Properties predicted by machine learning for materials that may not exist (not calculations)

At the ML-r²SCAN level, ZnZrTi (P4/nmm, tetragonal) shows a minimum plasma frequency of 2.52 eV.

According to ML-r²SCAN, PdSc6O3S2 (C2/m, monoclinic) has a minimum plasma frequency of 1.71 eV.

At the ML-r²SCAN level, Mg6PdPt2 (P-3m1, trigonal) shows a minimum plasma frequency of 5.83 eV.

According to ML-r²SCAN, La2CoPd3In4 (P4mm, tetragonal) has a minimum plasma frequency of 2.40 eV.